compound & symmetry & method & elastic constant (C33) [GPa] \\
\hline
Au$_{2}$CaGe$_{8}$In$_{4}$La$_{4}$ & #1 & ML-r²SCAN & 105 \\
CInTcY$_{2}$ & #148 & ML-r²SCAN & 234 \\
MoMn2C2 & Cmcm & ML-r²SCAN & 353 \\
Ag$_{3}$Nb & #11 & ML-r²SCAN & 174 \\